Surrogate-model predictions

crystal	theory	remark	result
Fd-3m ScNi2(100) on P42/mnm ZnSb2O6(100)	ML-predicted r2SCAN+rVV10	this method failed a lab check: work of separation	separation work 4.66 J/m²
Sr(111)/α-cristobalite-structured SiO₂(001) interface	ML-predicted r2SCAN+rVV10	this method failed a lab check: a work of adhesion's change between two substrates	ideal work of separation (W_sep) 2.63 J/m²
cubic Co₂MnSi(110) grown on perovskite CaSnO₃(010)	ML-predicted r2SCAN+rVV10	this method failed a lab check: work of separation	separation work 1.96 J/m²
hexagonal Ta₄AlC₃(0001) grown on hexagonal SrAs(101̄0)	ML-predicted r2SCAN+rVV10	this method failed a lab check: work of separation	separation work 2.37 J/m²
fcc Ag(110) grown on rhombohedral CuGaO₂(011̄2)	ML-predicted r2SCAN+rVV10	this method failed a lab check: work of separation	separation work 0.99 J/m²
cubic ScPt₃(111) grown on fcc Pd(110)	ML-predicted r2SCAN+rVV10	-	separation work 3.47 J/m²
cubic GaN(110) grown on tetragonal ZnSiAs₂(110)	ML-predicted r2SCAN+rVV10	-	separation work 1.09 J/m²
P63/mmc PtSb(10-10) on P4/mmm TiAlN2(001) [rock salt (100)]	ML-predicted r2SCAN+rVV10	-	separation work 1.34 J/m²
Pt₃Sn(111)/WC-terminated W₂C(110) interface	ML-predicted r2SCAN+rVV10	this method has passed no lab check, and failed one on pairs that react	ideal work of separation (W_sep) 3.73 J/m²
Fm-3m MgSe(100) on I4/mmm Ba4Sb2O(001)	ML-predicted r2SCAN+rVV10	-	separation work 0.64 J/m²
Pm-3m MgPd(100) on Fm-3m Rh(111)	ML-predicted r2SCAN+rVV10	-	separation work 3.45 J/m²
F-43m AlSb(111)B on Immm CsO(010)	ML-predicted r2SCAN+rVV10	-	separation work 1.02 J/m²
body-centered tetragonal In(110) grown on tetragonal Ca₄As₂O(101)	ML-predicted r2SCAN+rVV10	this method failed a lab check: work of separation	separation work 0.98 J/m²
Fd-3m LaRu2(111) on P2/c InTaO4(010)	ML-predicted r2SCAN+rVV10	this method failed a lab check: work of separation	separation work 2.24 J/m²
trigonal HfTe₂(0001) grown on bcc Nb(100)	ML-predicted r2SCAN+rVV10	-	separation work 1.79 J/m²
tetragonal Ti₄O₅(101) grown on body-centered tetragonal In(101)	ML-predicted r2SCAN+rVV10	-	separation work 2.25 J/m²
tetragonal Zr₂Ni(110) grown on monoclinic Pd₇Se₂(100)	ML-predicted r2SCAN+rVV10	-	separation work 4.45 J/m²
Pm-3m LaZn(110) on P63/mmc Sr(10-10)	ML-predicted r2SCAN+rVV10	-	separation work 1.08 J/m²
cubic Mo₃Si(100) grown on scheelite-type ZrGeO₄(001)	ML-predicted r2SCAN+rVV10	this method failed a lab check: work of separation	separation work 1.56 J/m²
trigonal Ta₂C(0001) grown on M'-GdTaO₄(010)	ML-predicted r2SCAN+rVV10	this method failed a lab check: work of separation	separation work 1.83 J/m²
tetragonal TiAlN₂(001) [rock salt (100)] grown on cubic LaZn(100)	ML-predicted r2SCAN+rVV10	-	separation work 2.11 J/m²
tetragonal TiAl₃(112) grown on tetragonal Ti₅Te₄(100)	ML-predicted r2SCAN+rVV10	-	separation work 0.95 J/m²
Pm-3m HfIr3(111) on R-3m B13C2(0001)	ML-predicted r2SCAN+rVV10	-	separation work 5.88 J/m²
anti-ThCr2Si2-type Gd₂BiO₂(001) grown on rhombohedral NaHoS₂(101̄4)	ML-predicted r2SCAN+rVV10	this method failed a lab check: work of separation	separation work 1.62 J/m²